Estimates, from a fitted model

# ML-estimated refractive index; ML-estimated band gap [eV]; ML-estimated Debye temperature Θ_D [kelvins]; ML-estimated thermal conductivity k [W/(m K)]
Ba2SO5: 1.7 5.49 295 1.95
BaLi₂O₈S₂ (C2/c, #15): 1.6 7.94 380 1.72
BRhSe₃: 3.7 1.13 262 7.6
BaYb6SiS3O9: 2.1 3.04 341 2.47
F₆H₈N₂Pd (Fm-3m, #225): 1.5 3.57 334 1.86
CaBe(CS3)2: 2.1 3.63 297 1.86
Ca₃Cr₂S₁₂Si₃: 2.4 1.87 360 1.40
Ag₂BrCsO₃: 1.9 2.55 149 0.412